Estimates only: a machine-learned model predicted what each named method would give, and no value below is a calculation or measurement. Some random noise has been added.

For the neutral-state binding energy for the nearest-neighbour pair of the Nb_In substitutional defect and an interstitial Na atom in InP, the ML-estimated HSE06 value is 0.4 eV.
The predicted relaxed work of separation (cost per unit area of detaching the film, with the impurity on the more favourable face) for the In(101)/fluorite-type BaF2(111) junction incorporating S at an areal density of 9.1 nm^-2 (remark: this method failed a lab check: a work of adhesion's change between two substrates), using ML-estimated r2SCAN+rVV10, is 0.53 J/m2.
The neutral-pair binding energy for Zr at an interstitial site immediately neighbouring the Re-on-Si substitution in SiGe, according to ML-estimated HSE06, is about 2.14 eV.
For the nearest-neighbour configuration of Ba at a site normally held by W and an interstitial Cr atom in bulk 2H-WS2, the pair stabilization energy (energy saved by combining two neutral defects into a neutral complex) expected from ML-estimated HSE06 is 2.0 eV.
When an extra Pt atom between lattice sites where HfH2 meets Si(001) (remark: an idealized interface) is treated with ML-estimated r2SCAN, the segregation energy (final minus initial energy as the dopant leaves the semiconductor interior for the best interface site) is about -2.1 eV.
Evaluating the pair binding energy for InP (F-43m) with the Au_i defect sitting right next to an interstitial Hf atom (remark: all defects neutral) with ML-estimated HSE06 gives 1.1 eV.
This section concerns Mn at an interstitial site where Zr2Si meets SiGe(001) (remark: an idealized interface), whose dopant segregation energy (best interface site relative to the semiconductor interior, negative if the interface is preferred) in ML-estimated r2SCAN is -1.74 eV.
Modelling the 1NN complex of the Ta interstitial with a single C interstitial in bulk 2H-WS2 with ML-estimated HSE06, one finds that the pair dissociation energy (energy needed to split the neutral pair into isolated neutral defects) is 2.0 eV.
We report the ML-estimated r2SCAN interface segregation energy (lowest-energy interface site minus semiconductor bulk site) for the ScCu/Si(001) heterointerface hosting one Mo atom in an interstitial position (remark: an idealized interface) as -2.6 eV.
Property: work of adhesion (energy per area to part the interface into relaxed surfaces, leaving the impurity where the energy is lower); system: the Al3Sc(111)/TaSi2(0001) (C40 structure) interface after the addition of F at 5.1 atoms per nm² (remark: not checked against measurements); ML-estimated r2SCAN value: 0.9 J/m2.
This section concerns the Al_Zr substitutional defect with the Cr interstitial as its nearest neighbour in monoclinic ZrO2, whose binding energy (energy released when two neutral defects form a neutral pair) in ML-estimated HSE06 is 5.2 eV.
In the ML-estimated r2SCAN description of an interstitial Ti atom at the interface that Si(001) forms with amorphous Al2Mg2O5 (remark: an idealized interface; a learned potential made the glass), the interface segregation energy (lowest-energy interface site minus semiconductor bulk site) is -0.6 eV.
System: a film of Pt(001) on monoclinic tungsten trioxide-type WO3(010) with a sheet density of 5.4e14 F atoms per cm² at the interface (remark: this method failed a lab check: a work of adhesion's change between two substrates); functional: ML-estimated r2SCAN+rVV10; work of separation (relaxed, with the impurity staying on whichever surface gives the lower energy): 1.2 J/m2.
System: H occupying one O site and La on the In sublattice in adjacent positions in the crystalline InGaZnO4, with Ga and Zn ordered in rows lattice; functional: ML-estimated HSE06; pairing energy (isolated neutral defects minus neutral pair, positive if bound): -0.1 eV.
We consider the interface between Ni(111) and Bi2O3(-101) (bismite structure) containing 0.42 ML of Cr (remark: this method failed a lab check: a work of adhesion's change between two substrates), for which the ML-estimated r2SCAN+rVV10 relaxed adhesion energy (work per area to split the interface, minimized over which surface keeps the impurity) is about 2.47 J/m².
